compound  symmetry  method  −ε_1/ε_2 at 633 nm
Bi₃Pt₂Sb  No. 148  ML-r2SCAN meta-GGA  0.11
IrIn₆Zn₃Sc₂Mg₁₀  No. 166  ML-r2SCAN meta-GGA  0.45
Ga₄Zn  No. 229  ML-r2SCAN meta-GGA  2.42
AgPtBa₂  No. 38  ML-r2SCAN meta-GGA  0.03
Rh₂₇Zn₁₀Mg₁₄HfNa₃  No. 156  ML-r2SCAN meta-GGA  0.37
Mg4Au2Sn  R-3m  ML-r2SCAN meta-GGA  0.61
Ba2Sr3Ga2  C2/m  ML-r2SCAN meta-GGA  0.34
Al₂RuMo  No. 225  ML-r2SCAN meta-GGA  0.25
Pd₆Sn₂Ga₉Mg₁₅  No. 1  ML-r2SCAN meta-GGA  0.58
Cu₈ZnY₃La₆  No. 1  ML-r2SCAN meta-GGA  0.51
IrBaSi₃  No. 107  ML-r2SCAN meta-GGA  0.50
Al₁₆Ag₉Sr₂  No. 71  ML-r2SCAN meta-GGA  0.28
KCa11Sb6  P4/nmm  ML-r2SCAN+rVV10  0.00
NiCuZn  Cmcm  ML-r2SCAN meta-GGA  0.49
Zn₄Cu₈Sc  No. 139  ML-r2SCAN meta-GGA  1.31
MoNb₃Te₈  No. 6  ML-r2SCAN meta-GGA  0.00
Au₂Pd₃CuGa₂  No. 82  ML-r2SCAN meta-GGA  0.59
Be₂IrLa₂  No. 12  ML-r2SCAN meta-GGA  0.30
Ga₅Mn₄Ti₅Hf₆  No. 51  ML-r2SCAN meta-GGA  0.01
TiTaN  No. 65  ML-r2SCAN meta-GGA  0.00
Zr8C3N2F  P2/m  ML-r2SCAN meta-GGA  0.07
CuRu₉Sc₂  No. 123  ML-r2SCAN meta-GGA  0.56
SiIn₃Sn₂  No. 65  ML-r2SCAN meta-GGA  0.98
shandite-type In₂Rh₃S₂  -  ML-r2SCAN meta-GGA  0.12
Hf12Mn2CN3  Pmc21  ML-r2SCAN+rVV10  0.00
AlAu₃Ba  No. 74  ML-r2SCAN meta-GGA  0.44
Ga₄CuAg₃Ba₂  No. 115  ML-r2SCAN meta-GGA  0.89
Ti₂NiSb₆  No. 162  ML-r2SCAN+rVV10  0.02
Zr10CoAs5  I422  ML-r2SCAN meta-GGA  0.10
GaPdBa₂  No. 160  ML-r2SCAN+rVV10  0.91
Ba2AuIr  R3m  ML-r2SCAN+rVV10  0.03
Al₂Hf₄N  No. 139  ML-r2SCAN meta-GGA  0.01